{"formula": "PbSnBa₄S₈", "sg": "C2", "xc": "ML-r²SCAN+rVV10", "conduction-band density-of-states effective mass [m_e]": 0.98}
{"formula": "TlCs₂SbBr₆", "sg": "Fm3̄m", "xc": "ML-r²SCAN+rVV10", "conduction-band density-of-states effective mass [m_e]": 0.74}
{"formula": "C₈H₈Br₂CdN₂O₂", "sg": "P1̄", "xc": "ML-r²SCAN+rVV10", "conduction-band density-of-states effective mass [m_e]": 6.2}
{"formula": "C₉H₄N₂O₄Pb", "sg": "P2₁/c", "xc": "ML-r²SCAN+rVV10", "conduction-band density-of-states effective mass [m_e]": 5.5}
{"formula": "LaAg(SeO4)2", "sg": "P-1", "xc": "ML-r2SCAN meta-GGA", "conduction-band density-of-states effective mass [m_e]": 0.53}
{"formula": "InCsBr₄", "sg": "Pnma", "xc": "ML-r²SCAN+rVV10", "conduction-band density-of-states effective mass [m_e]": 0.47}
{"formula": "FeI₃Au₄", "sg": "Imm2", "xc": "ML-r²SCAN+U+rVV10", "conduction-band density-of-states effective mass [m_e]": 1.98}
{"formula": "MnFrAs", "sg": "P4/nmm", "xc": "ML-r²SCAN+rVV10", "conduction-band density-of-states effective mass [m_e]": 0.43}
{"formula": "K4ScPu3S8", "sg": "I-4", "xc": "ML-r²SCAN+rVV10", "conduction-band density-of-states effective mass [m_e]": 10.3}
{"formula": "Nd₂Ca₃Ge₃Te₁₂", "sg": "Ia3̄d", "xc": "ML-r2SCAN meta-GGA", "conduction-band density-of-states effective mass [m_e]": 0.34}
{"formula": "K2CeTa5O15", "sg": "P4/mbm", "xc": "ML-r²SCAN+rVV10", "conduction-band density-of-states effective mass [m_e]": 1.52}
{"formula": "Ni₃CdHf₂O₈", "sg": "P4₁", "xc": "ML-r²SCAN+U", "conduction-band density-of-states effective mass [m_e]": 0.44}
{"formula": "GaRbH₂", "sg": "Cmcm", "xc": "ML-r2SCAN meta-GGA", "conduction-band density-of-states effective mass [m_e]": 0.35}
{"formula": "TaCs₂Cl₆", "sg": "I422", "xc": "ML-r²SCAN+rVV10", "conduction-band density-of-states effective mass [m_e]": 4.1}
{"formula": "Ba2Gd2NiMo2O12", "sg": "R-3m", "xc": "ML-r²SCAN+U", "conduction-band density-of-states effective mass [m_e]": 4.0}
{"formula": "Rb2PdF6", "sg": "P-31m", "xc": "ML-r2SCAN meta-GGA", "conduction-band density-of-states effective mass [m_e]": 17.0}
{"formula": "Sn₂HfSr₄O₁₀", "sg": "Imma", "xc": "ML-r2SCAN meta-GGA", "conduction-band density-of-states effective mass [m_e]": 0.39}
{"formula": "AlHf₆Ge₂As₁₃O₅₂", "sg": "R3", "xc": "ML-r2SCAN meta-GGA", "conduction-band density-of-states effective mass [m_e]": 0.62}
{"formula": "SnNaF₅", "sg": "C2/c", "xc": "ML-r2SCAN meta-GGA", "conduction-band density-of-states effective mass [m_e]": 0.73}
{"formula": "BeLiRbH₄", "sg": "P2₁/m", "xc": "ML-r2SCAN meta-GGA", "conduction-band density-of-states effective mass [m_e]": 1.55}
{"formula": "SmTlSe₂", "sg": "R3̄m", "xc": "ML-r²SCAN+rVV10", "conduction-band density-of-states effective mass [m_e]": 2.8}
{"formula": "Ba2Ag2SeSF2", "sg": "P4mm", "xc": "ML-r2SCAN meta-GGA", "conduction-band density-of-states effective mass [m_e]": 0.35}
{"formula": "La2CuNiO5", "sg": "Pmmn", "xc": "ML-r²SCAN+U", "conduction-band density-of-states effective mass [m_e]": 3.0}
{"formula": "ZrLiBr₅", "sg": "C2/c", "xc": "ML-r²SCAN+U", "conduction-band density-of-states effective mass [m_e]": 4.4}